ML estimates for real and hypothetical materials (not simulated directly).

[ML-r²SCAN with HSE06 band edges] BaBe2Ti2O7 (space group Pmn2_1), O_i center, in the growth limit that most favours this defect (remark: further charges may be stable): formation energy with Fermi level at valence band top (charge -1) = 5.61 eV
[ML-r²SCAN with HSE06 band edges] LaTaO4 (space group Pnna), O_i center, in the growth limit that most favours this defect (remark: further charges may be stable): formation energy with Fermi level at valence band top (charge -1) = 4.58 eV
[ML-r²SCAN with HSE06 band edges] xenotime-type LaPO4, O_i center, in the growth limit that most favours this defect (remark: further charges may be stable): formation energy with Fermi level at valence band top (charge -1) = 6.59 eV
[ML-r²SCAN with HSE06 band edges] theta-AlF3, F_i center, in the growth limit that most favours this defect (remark: further charges may be stable): formation energy with Fermi level at valence band top (charge -1) = 5.80 eV
[ML-r²SCAN with HSE06 band edges] Hg2Ge2AsP3 (space group C2), O on As's site, in the growth that favours it most (remark: further charges may be stable): formation energy with Fermi level at valence band top (charge -1) = 2.58 eV
[ML-r²SCAN with HSE06 band edges] Ga3AlP4 (space group P-43m), Si_Ga center, in the growth limit that most favours this defect (remark: further charges may be stable): formation energy with Fermi level at valence band top (charge -1) = 3.81 eV
[ML-r²SCAN with HSE06 band edges] GaAl2P3 (space group Cc), Mg_Al center, in the growth limit that most favours this defect (remark: further charges may be stable): formation energy with Fermi level at valence band top (charge -1) = 1.84 eV
[ML-r²SCAN with HSE06 band edges] olivine-type Mg2SnS4, Ru_Mg center, in the growth limit that most favours this defect (remark: further charges may be stable): formation energy with Fermi level at valence band top (charge -1) = 3.71 eV
[ML-r²SCAN+rVV10 with HSE06 band edges] CsAgO (space group I4/mmm), C on O's site, in the growth that favours it most (remark: further charges may be stable): formation energy with Fermi level at valence band top (charge -1) = 10.06 eV
[ML-r²SCAN with HSE06 band edges] RhF3 (space group R-3c), S_F center, in the growth limit that most favours this defect (remark: further charges may be stable): formation energy with Fermi level at valence band top (charge -1) = 4.19 eV
[ML-r²SCAN+rVV10 with HSE06 band edges] HgZnSe2 (space group Pna2_1), Ti_Zn center, in the growth limit that most favours this defect (remark: further charges may be stable): formation energy with Fermi level at valence band top (charge -1) = 3.21 eV